ordered Sn₀.₁₂₅Ge₀.₈₇₅S in R3m; ML-r2SCAN+rVV10 (remark: without LO-TO splitting); maximum zone-center phonon frequency (no LO-TO splitting): 325 cm⁻¹